Estimates, from a fitted model

Columns: ML-estimated bandgap [eV]; ML-estimated enthalpy of formation from the elements [eV atom⁻¹]; ML-estimated Debye temperature Θ_D [K]; ML-estimated low-frequency dielectric constant
ordered Mg0.5Cd1.5SeBr2 | 2.70 -1.10 170 9.7
Cd3In2Te6 | 1.33 -0.45 150 11.4
Y2Zn2Se2O3 | 2.84 -2.49 310 15.9
Sr3Lu2Cu6S2O8 | 2.23 -2.11 320 16.9
DyIn3O6 | 3.25 -2.42 410 11.8
Ca0.05Sr0.95MnO3 | 2.37 -2.57 510 58
K2MnIr2F15 | 1.72 -2.14 210 5.3
LiFeP1.8V0.2O7 | 2.43 -2.38 540 9.2
AgAl0.95S0.05GeSe4 | 2.23 -0.57 210 9.8
PbTe0.55Se0.35S0.09O0.01 | 0.32 -0.41 170 317
TeCl2 | 2.32 -0.51 150 8.9
Rb1.7Tl0.3LiVCl6 | 2.46 -1.89 190 7.0
Li4.25Al0.75TeO6 | 5.03 -2.26 620 10.9
V0.0388As0.1162Sn0.83S2 | 2.06 -0.45 210 16.5
Ga0.99In0.01Se | 2.09 -0.86 210 9.7
SrLi2GeSe4 (space group #121) | 2.55 -1.27 240 11.1